Ti<sub>10</sub>Cu<sub>6</sub>Ag<sub>2</sub>Au<sub>3</sub> (space group Pmm2) was studied in ML-DFT (r2SCAN), where its reflectance at 550 nm equals 55.2 %.
Sm2SnS4 (space group Cmcm) was studied in ML-r2SCAN+rVV10 (remark: 4f levels left out), where its predicted lowest direct bandgap including spin-orbit interaction equals 1.41 eV.
Within ML-r2SCAN+rVV10, Tl<sub>5</sub>Se<sub>2</sub>Cl (space group P4/ncc) is found to have an electron mass m* in the basal (ab) plane of 0.30 m₀.
P vacancy in ZrRhP (space group F-43m) (in the growth that favours it most) was studied in ML-r2SCAN with HSE06 band edges (remark: further charges may be stable), where its energy of formation for net charge +2 with the electron chemical potential at the VBM equals 2.53 eV.